All results below come from a machine-learned surrogate that estimates what the named method would give; none is a calculation or measurement. Some random noise has been added.

This section concerns the Sn/Si(111) interface with a single C interstitial (remark: an idealized interface), whose segregation energy per dopant atom in surrogate r2SCAN is -0.77 eV.
The relaxed film-substrate work of separation obtained with surrogate r2SCAN for a film of Ce(111) on Sr-terminated SrHfO$_{3}$(101) with 3.8e14 Mg atoms per square centimetre at the interface (remark: not checked against measurements) is about 1.4 J/m^2.
Applied to the Te-on-Si substitution at the interface between GdSi and Si(110) (remark: an idealized interface), surrogate r2SCAN gives the interface segregation energy (referenced to the dopant inside the semiconductor, negative if the best interface site attracts it) as -3.5 eV.
At the surrogate r2SCAN level, the interfacial dopant segregation energy for the Er$_{3}$Si$_{5}$ (AlB2 type with ordered vacancies)/Si(110) heterointerface hosting an interstitial vanadium atom (remark: an idealized interface) is -2.2 eV.
For Pb(111) in contact with Al-terminated Ti$_{2}$AlC(0001) across an interface containing H impurities at 1.1e15 cm⁻² (remark: not checked against measurements), surrogate r2SCAN gives the interfacial work of separation as about 0.5 J/m^2.
With the surrogate r2SCAN+rVV10 functional, the relaxed work of separation (cost per unit area of detaching the film, with the impurity on the more favourable face) for Sb(0001) on TaSi$_{2}$(10-11) with O at 1/2 monolayer coverage between them (remark: this method has passed no lab check, and failed one on pairs that react) works out to about 0.79 J/m^2.
Surrogate r2SCAN predicts the dopant segregation energy (positive if the dopant prefers the semiconductor interior to every interface site) for interstitial Ta at the buried interface of ScP (relaxed from COD 2310238)-covered Si(100) (remark: an idealized interface) to be -0.6 eV.
At the surrogate HSE06 level, the interstitial trapping energy (energy before capture minus energy after, neutral charge states throughout) for the complex formed when a single Au interstitial joins the vacancy-dopant cluster CV in diamond-cubic Ge (Fd-3m) is 4.7 eV.
The incremental interstitial binding energy obtained with surrogate HSE06 for the F interstitial bound to a single B4V defect in α-germanium (remark: all defects neutral) is about 3.3 eV.
According to surrogate r2SCAN+rVV10, the interfacial work of separation (both surfaces relaxed, impurity retained by the one that binds it more strongly) for TaSi$_{2}$(0001) covered first with F at 1.17 monolayer coverage and then with Ag(001) (remark: this method has passed no lab check, and failed one on pairs that react) equals 1.4 J/m^2.
The short answer is that the surrogate r2SCAN+rVV10 separation energy per unit area (after relaxation, impurity kept on the side that minimizes the energy) for the Tl(0001)/Mo$_{2}$C(110) interface after the addition of 0.64 ML of C (remark: this method has passed no lab check, and failed one on pairs that react) is about 1.2 J/m^2.
We report the surrogate HSE06 pair binding energy (neutral defects, positive means attraction) for a vacancy of In next to Br on O's site in InGaZnO4 (P2/m, an ordered alloy) as 3.87 eV.
The E_b (energy released on pairing) for neutral pair from neutral constituents for sulfur at a substitutional site next to an interstitial ruthenium atom in diamond cubic Si (Fd-3m, cubic), according to surrogate HSE06, is 1.2 eV.
The table lists the surrogate HSE06 pair binding energy (isolated defects minus complex) for neutral pair from neutral constituents for the Zn_{i}–Cr_{i} complex in alpha-quartz silicon dioxide as 0.50 eV.
For the relaxed interfacial work of separation for the Al(001)/Ti-terminated TiB$_{2}$(0001) junction incorporating S impurities at 4.2e14 cm⁻² (remark: not checked against measurements), the surrogate r2SCAN value is 1.3 J/m^2.
As for Sb(0001) deposited over B at a coverage of 1/2 ML on W$_{2}$C(111) (remark: this method has passed no lab check, and failed one on pairs that react), the interfacial work of separation (both surfaces relaxed, impurity retained by the one that binds it more strongly) with surrogate r2SCAN+rVV10 comes out at 1.33 J/m^2.
The surrogate HSE06 number for the neutral-interstitial binding energy of a vacancy whose nearest neighbours include three P in diamond-cubic Ge (Fd-3m) after capturing Pt at an interstitial site is 4.24 eV.
